Surrogate-model predictions

Compound; Symmetry; Case; Theory; Remark; (6+/4+) transition level above the valence band [eV]
polar orthorhombic hafnium oxide; No. 29; molybdenum-tellurium pair (Mo_Hf–Te_O); surrogate HSE; shallow levels aren't counted; 0.79